To the reader: each result here is what a machine-learned model estimates the named functional would give, not a calculation or measurement. Some random noise has been added.

[ML-estimated HSE06] The binding energy of the complex (isolated defects minus complex) for neutral pair from neutral constituents for the complex formed by a silver interstitial and a molybdenum interstitial in tetragonal GeO2 is 0.63 eV.
Method: ML-estimated HSE06; property: binding energy (drop in energy from two distant neutral defects to one neutral pair); structure: a single Sc atom replacing W adjacent to substitutional F on the Se site in 1L WSe2; value: about 2.37 eV.
In ML-estimated r2SCAN, the segregation energy (energy change on moving the dopant from inside the semiconductor to its most stable interface site) associated with an interstitial Pd atom at the amorphous Ta0.6Si0.4O2.3/Si(001) interface (remark: an idealized interface; a learned potential made the glass) is about -0.20 eV.
For the dopant segregation energy (best interface site relative to the semiconductor interior, negative if the interface is preferred) for an interface between PdGe (MnP type) and Ge(111) containing a single Co interstitial (remark: an idealized interface), the ML-estimated r2SCAN value is -2.4 eV.
Evaluating the binding energy (energy released when two neutral defects form a neutral pair) for 1L WS2 with one Al atom adsorbed on the sheet sitting right next to one Au atom in place of a host W atom with ML-estimated HSE06 gives 3.8 eV.
The ML-estimated HSE06 binding energy E_b (positive if bound) for neutral defects for P on C's site next to interstitial F in C (Fd-3m) is 4.4 eV.
The table lists the ML-estimated HSE06 complex binding energy for neutral defects (> 0 is attractive) for Ba on Si's site next to Ta on Si's site in diamond cubic Si (Fd-3m) as about 3.6 eV.
ML-estimated HSE06 predicts the total association energy (energy released when the vacancy and all dopants come together, all species neutral) for a vacant site bordered by three Sn and one B in substitutional positions in α-germanium to be about 1.9 eV.
As for Zr on Si's site next to interstitial Cl in diamond cubic Si (Fd-3m), the binding energy Eb (neutral defects, positive if bound) with ML-estimated HSE06 comes out at 2.6 eV.
Using ML-estimated HSE06, we find that the binding energy (positive if they attract) (between neutral defects) for a Mn(Ge)-Cr(i) pair in germanium (Ge) is 2.3 eV.
As for B at a site normally held by Si at the interface that Si(111) forms with TaNi2 (relaxed from COD 1522278) (remark: an idealized interface), the dopant segregation energy (best interface site relative to the semiconductor interior, negative if the interface is preferred) with ML-estimated r2SCAN comes out at 0.0 eV.
For the pair binding energy for neutral pair from neutral constituents (> 0 is attractive) for a vacancy of Te next to N on Te's site in zinc-blende CdTe (F-43m), the ML-estimated HSE06 value is 2.1 eV.
ML-estimated r2SCAN predicts the work of separation (relaxed separated slabs minus the joined interface, per unit area, with the impurity on its preferred side) for an overlayer of W(110) on cubic perovskite-structured SrMoO3(110) with an amount of S equivalent to 0.92 ML at the buried interface (remark: not checked against measurements) to be 1.0 J m-2.
